# Predictions of a model fitted to DFT (not first-principles results)

- Ag with Fe in solid solution (800 K): ML-DFT (r2SCAN) segregation free energy at grain boundaries (ΔF_seg) -0.10 eV
- Ca6SiNb4O18 (R-3m), Nb on Si's site: ML-DD-RSH-CAM (remark: further charges may be stable) E(+/0) - E_VBM 4.64 eV